Surrogate-model predictions

| formula | method | remark | W_sep [J/m²] |
|---|---|---|---|
| Fd-3m LaNi2(111) on Fd-3m TiW(100) [bcc (100)] | surrogate r2SCAN+rVV10 | - | 2.84 |
| P-31m Ta2N(10-10) on Pnma Ca2Sn(100) | surrogate r2SCAN+rVV10 | this method failed a lab check: work of separation | 1.96 |